Estimated by a model fitted to DFT

Im-3m Fe(100) on P-3m1 Ag2F(01-11); ML-r2SCAN+rVV10; work of separation: 2.33 J/m²